Estimates, from a fitted model

# ML-estimated band-gap energy [electronvolts]; ML-estimated Debye temperature Θ_D [K]
Cs3Ho4Fe9O21 1.96, 381
CuSc0.6In2.4As2O2 0.67, 248
Sr3P3S10Cl 3.51, 262
Al1.96Ga0.04O3 8.54, 994
hexagonal VMg2N3 (P63mc, #186) 2.54, 617
Tl0.25Cs0.75PbI3 1.98, 98.4
SiPPd 0.97, 400
Eu5As5.1Si2P0.9 0.83, 234
CsPbCO3Cl 4.00, 187
Pb0.8Sr0.2S 1.19, 211
cubic InSb0.97P0.03 (F-43m, #216) 0.17, 206
MgSn0.2Si0.8P2 2.10, 411
Al0.3In0.7As 1.07, 273
K2CaI4 5.11, 132
RbLaTe2O6 3.70, 240
Cs1.9K0.1Te 3.29, 105
K4In4Si19 1.00, 378
NaCd0.85Be0.15Sb 0.64, 188
Cs2Ga0.01Sn0.97I5.99 1.26, 97.9
K2AgSbS3 2.24, 178
Cs0.4Na0.6NbN2 2.14, 351
K4LaAu3Se8 1.48, 165
Co0.9Ni0.1TiO3 2.25, 566
CsHfH2C2S5F 2.85, 181
Bi3Se2N0.6Br0.4O11 3.50, 231
Sb2HgS4 1.73, 160
ZnB2S4 3.56, 473
CsPbI2.6Br0.4 1.90, 107
Ba2CaN2 1.41, 217
Ag2SnTe3 0.23, 144
Cr2PdS4 0.87, 329
Tl3V2AsS11 1.52, 182